Learned estimates of DFT results for materials that may not exist:

[ML-r2SCAN+rVV10 with HSE06 band edges] film of titanium nitride (001) on Al₂SiO₅(101): electron barrier = 1.8 eV
[ML-r2SCAN] calcium aluminum niobium oxide (CaAlNbO₅) (P2₁/c, #14) (remark: without LO-TO splitting): highest zone-center phonon = 931 cm⁻¹
[ML-r2SCAN+rVV10] samarium uranium selenide (Sm₂USe₅) (Pnma, #62) (remark: 4f levels left out): estimated band gap = 0.3 eV
[ML-r2SCAN] RbMnPuO6 (P312): static dielectric constant = 12
[ML-r2SCAN] MgZn2S3 (Imm2) (remark: without LO-TO splitting): highest zone-center phonon = 360 cm⁻¹
[ML-r2SCAN+rVV10] Li₂BeGe₄Br₈Cl₄ (C2/m, #12): electron effective mass = 0.6 electron masses
[ML-r2SCAN] yttrium scandium carbide (YSc₃C₃) (P6₃/mmc, #194), (Sc_Y + Y_Sc) defect complex, charge: 0: energy to exchange two nearby atoms = 0.6 eV
[ML-r2SCAN] Zr₆AsSb₂ (P-62m, #189): formation energy = -0.8 eV per atom
[ML-r2SCAN+rVV10 with HSE06 band edges] P4/nmm lanthanum fluorosulfide (001) contacted by Pnma ZrPtGe(001), fit 2 (remark: this method failed a lab check): electron barrier = -0.2 eV
[ML-HSE06 with spin–orbit coupling] gallium arsenide/In₀.₃₇₅Ga₀.₆₂₅As₀.₃₁₂₅P₀.₆₈₇₅ heterostructure grown on InP(001) (remark: this method failed a lab check): hole barrier from the first layer into the second = 0.3 eV
[ML-r2SCAN] Sc-Ti-Co compound ScTiCo₄ (F-43m, #216): plasma frequency = 3.5 eV
[ML-r2SCAN] LaAl4SbPd3O14 (P21/m): electron effective mass = 3 electron masses
[ML-r2SCAN+rVV10] Cu-Pd-Bi compound CuPd₃Bi₈ (Cm, #8): shear modulus = 18 GPa
[ML-HSE06] potassium magnesium fluoride (K₂MgF₄) (I-42d, #122): estimated band gap = 8.4 eV
[ML-r2SCAN] Ba3(BO3)2 (R-3c): mean lattice thermal conductivity with one isotope of each element at 300 K by the Boltzmann equation in r2SCAN = 1.0 W/(m K)
[ML-r2SCAN+rVV10 with HSE06 band edges] film of CuZn(110) on lithium oxide (111): electron barrier = 5.2 eV